Output of a DFT surrogate for known or invented materials (not calculations).

- tetragonal Rb2Na2Mg3ZnP4 (P4mm, No. 99): ML-r²SCAN IR intensity of the most intense mode 1611 km/mol